Estimated by a model fitted to DFT

[ML-predicted HSE06] hexagonal La2O3, interstitial F next to the Mn-on-La substitution (remark: shallow levels aren't counted): ε(+2/+1) above the valence band maximum = 0.47 eV